Surrogate-model predictions

[estimated r²SCAN+rVV10] MoC (11-20) covered by FeNi3 (110): work of separation = 4.19 J/m²
[estimated r²SCAN+rVV10] InS (010) covered by Si (111): work of separation = 1.94 J/m²
[estimated r²SCAN+rVV10] Fm-3m CeO2(110) on R3c BiFeO3(11-20): work of separation = 1.83 J/m²
[estimated r²SCAN+rVV10] Pm-3m Sc3InN(100) on P6/mmm YB2(10-11): work of separation = 2.45 J/m²
[estimated r²SCAN+rVV10] t-HfO2 (101) covered by Pb3O4 (110): work of separation = 0.74 J/m²
[estimated r²SCAN+rVV10] Na (110) covered by HfIr3 (111): work of separation = 1.65 J/m²
[estimated r²SCAN+rVV10] MgO (100) covered by Ta2B (211) (remark: this method failed a lab check: work of separation): work of separation = 0.93 J/m²
[estimated r²SCAN+rVV10] LaCuO3 (10-14) covered by Ag2F (10-10): work of separation = 1.28 J/m²
[estimated r²SCAN+rVV10] ZnGa2O4 (110) covered by Ga7Te10 (01-12): work of separation = 0.8 J/m²
[estimated r²SCAN+rVV10] NiSi (011) covered by Ho (10-11): work of separation = 3.68 J/m²
[estimated r²SCAN+rVV10] PdS (001) covered by Au (100) (remark: this method failed a lab check: work of separation): work of separation = 1.6 J/m²
[estimated r²SCAN+rVV10] R-3m KPrS2(10-14) on Ima2 Ba2In2O5(100): work of separation = 1.08 J/m²
[estimated r²SCAN+rVV10] Pnma PtSi(100) on P4/mmm CuAu(101): work of separation = 2.57 J/m²
[estimated r²SCAN+rVV10] Ibam Na3AgO2(001) on Cmc21 Bi2SiO5(100): work of separation = 0.68 J/m²
[estimated r²SCAN+rVV10] Cu2HgSiTe4 (110) covered by CrO2 (100) (remark: this method failed a lab check: work of separation): work of separation = 0.99 J/m²
[estimated r²SCAN+rVV10] ZrSe3 (001) covered by YP (100) (remark: this method failed a lab check: work of separation): work of separation = 0.55 J/m²